Learned estimates of DFT results for real and hypothetical materials (not simulated directly)

[ML-r2SCAN+U] Ba₄Ta₃Cr(P₂O₇)₄ in P1, No. 1: shear modulus = 30.9 GPa